ML estimates for materials that may not exist

With ML-r²SCAN+rVV10, we obtain for In₀.₈₄Si₀.₀₉Zn₀.₀₇O₁.₅₁ glass (remark: a learned potential made the glass) an E_form of -1.9 eV atom⁻¹. Calculations on TiPt₈ on InGaAs₂(001) with ML-r²SCAN yield an energy per unit interface area of 0.3 J/m2. Calculations on the (112) surface of HgSm₂FeS₅ (#140) with ML-RPBE yield a hydrogen adsorption energy calculated with the RPBE functional of -0.2 eV. Calculations on a chlorine-for-sulfur substitution in OsAsS (#4) (in the growth that favours it most) with ML-r²SCAN with HSE06 band edges (remark: further charges may be stable) yield a defect formation enthalpy with the Fermi energy at midgap of 1.8 eV. With an ML model of a learned potential, we obtain for La₀.₅Al₀.₃₆Si₀.₁₄O₁.₅₇ glass a density of 4.7 g/cm³. Calculations on the (11-22) surface of Ta3AlNi (P6422) with ML-r²SCAN yield a work function Φ of 4.2 eV. Calculations on InP(110) (F4̄3m) covered by YCrO₃(001) (Pnma) with ML-r²SCAN+rVV10 (remark: this method failed a lab check) yield a work of separation (WoS) of 1.2 J/m2. Calculations on Na₆Lu₆USi₄C₃O₂₉ (#15) with ML-r²SCAN yield a bulk modulus of 101 GPa. With ML-r²SCAN, we obtain for Sc₃ZrIr₄ (#42) an unscreened plasma frequency of 4.8 eV. Calculations on the In₀.₂₅Al₀.₅₆₂₅Ga₀.₁₈₇₅Sb/InSb₀.₅P₀.₅ heterojunction, strained to InP₀.₅Sb₀.₅ (110) with ML-HSE06+SOC (remark: this method failed a lab check) yield a conduction band step from In₀.₂₅Al₀.₅₆₂₅Ga₀.₁₈₇₅Sb to InP₀.₅Sb₀.₅ of -0.9 eV. Calculations on SrPtSi3 (Cmc21) with ML-PBEsol+SOC yield a bulk resistivity at room temperature of 30 μΩ-cm. Calculations on KAl₂SbO₆ (#10) with ML-r²SCAN yield a clamped-ion permittivity ε_∞ computed with the r2SCAN functional of 2.8. With ML-r²SCAN+rVV10 with HSE06 band edges, we obtain for interstitial H in Cu2CdGeTe3S (Cm) (in the growth that favours it most) (remark: further charges may be stable) a defect formation enthalpy with the Fermi energy at midgap of 1.7 eV. Calculations on Zr₄ScTe₆Se₂ (#38) with ML-r²SCAN yield a bulk resistivity at room temperature of 111 μΩ-cm. With ML-r²SCAN with HSE06's shift, we obtain for amorphous In36Sb26Se38 (remark: a learned potential made the glass; this method failed a lab check) an estimated Tauc gap energy E_T of 0.4 eV. With ML-r²SCAN, we obtain for Ba₂YInO₅ (#36) (at 300 K) a k_L (no isotope scattering) of 3.1 W m-1 K-1. With an ML model of a dielectric-dependent hybrid+SOC, we obtain for the KTaO₃/YLu₀.₂₅In₀.₇₅O₃ heterojunction, strained to KTaO₃ (001) (remark: this method failed a lab check) a conduction band step from KTaO₃ to YIn₀.₇₅Lu₀.₂₅O₃ of 1.7 eV. Calculations on La₂AlGe₆ (#64) with ML-r²SCAN yield a shear modulus G of 49 GPa. Calculations on RbSrBiF₆ (#8) with ML-r²SCAN+U and HSE06 yield an ion-clamped dielectric constant of 2.4. Calculations on NaCsCeCl6 (P-31c) with ML-r²SCAN+rVV10 yield a hole effective mass of 17 m0. With ML-HSE, we obtain for NaAuO₂ (#14) an E_form of -0.7 eV atom⁻¹. With ML-r²SCAN+rVV10, we obtain for monolayer SnO on Ir(111) an ideal work of separation (unrelaxed) of 2.2 J/m2. With ML-r²SCAN, we obtain for Mn₃Cr on HfO₂ (remark: a learned potential made the glass; this method failed a lab check) an eWF of 4.0 eV. With ML-r²SCAN, we obtain for AcMoN₃ (#221) a bulk modulus of 228 GPa. Calculations on Sc₂ZnPdO₄ (#35) with ML-r²SCAN, quasi-harmonic to first order yield an average linear CTE at 300 K (r2SCAN) of 6 ppm/K. With ML-HSE, we obtain for YbZnHf₂S₆ (#2) an estimated band gap E_g of 1.1 eV. With ML-r²SCANh, we obtain for PrLaW₂N₆ (#8) an ion-clamped dielectric constant of 9. Calculations on Cs₃VO₂(SO₄)₂ (#13) with ML-r²SCAN yield an estimated band gap E_g of 3.3 eV. Calculations on ScTh₈ (#139) with ML-r²SCAN yield a shear modulus G of 33 GPa. With ML-r²SCAN+rVV10, we obtain for the (010) surface of Fr3InAs2 (Ibam) an ionization potential (IP) of 2.0 eV. Calculations on the Ga₀.₄₃₇₅In₀.₅₆₂₅As/AlSb heterojunction, strained to InP (001) with ML-HSE06+SOC (remark: this method failed a lab check) yield a valence band step from AlSb to In₀.₅₆₂₅Ga₀.₄₃₇₅As of -0.4 eV. With ML-r²SCAN, we obtain for the P_Sc + Sc_P antisite pair in LiScP₂O₇ (#4) (charge: 0) a formation energy of a close antisite pair of 3.6 eV.